Surrogate-model predictions

According to surrogate r2SCAN+rVV10, P4/mmm CoPt(100) on Fm-3m Cu(111) has a work of separation of 3.6 J/m^2.

According to surrogate r2SCAN+rVV10, Pm-3m ScRh3(100) on P-6m2 TaN(11-20) has a work of separation of 4.3 J/m^2.

According to surrogate r2SCAN+rVV10, SrGa4(103) on top of AgCl(100) (remark: this method failed a lab check: work of separation) has a work of separation of 1 J/m^2.

At the surrogate r2SCAN+rVV10 level, Zn(0001) on top of Nb3Te(111) shows a work of separation of 3.1 J/m^2.

At the surrogate r2SCAN+rVV10 level, P63/mcm Hf5Ge3(10-10) on Pm-3n V3Ge(100) shows a work of separation of 4.1 J/m^2.

According to surrogate r2SCAN+rVV10, Pd(111) on top of Cu2SnTe3(121) has a work of separation of 2.4 J/m^2.

According to surrogate r2SCAN+rVV10, I-42m Cu2CdSiTe4(110) on F-43m CdS(110) has a work of separation of 0.7 J/m^2.

According to surrogate r2SCAN+rVV10, LaRh(010) on top of RuAl(100) has a work of separation of 3.2 J/m^2.

According to surrogate r2SCAN+rVV10, HoRh(110) on top of rhombohedral InSe(0001) (remark: this method failed a lab check: work of separation) has a work of separation of 1.3 J/m^2.

At the surrogate r2SCAN+rVV10 level, HoTl(110) on top of Ta2C(01-11) shows a work of separation of 2.7 J/m^2.

At the surrogate r2SCAN+rVV10 level, Ca2AsI(0001) on top of Bi2O2Te(103) shows a work of separation of 0.2 J/m^2.

At the surrogate r2SCAN+rVV10 level, Fm-3m Ni(100) on Pm-3m AuZn(111) shows a work of separation of 3.2 J/m^2.

At the surrogate r2SCAN+rVV10 level, Co2Si(101) on top of Tb(10-10) shows a work of separation of 4 J/m^2.

According to surrogate r2SCAN+rVV10, MgCl2(0001) on top of BeSiN2(100) has a work of separation of 0.3 J/m^2.

According to surrogate r2SCAN+rVV10, ZnAs(010) on top of NaInS2(10-14) has a work of separation of 0.6 J/m^2.

At the surrogate r2SCAN+rVV10 level, Fm-3m NiSi2(111) on I4/m Ti4O5(101) shows a work of separation of 3.3 J/m^2.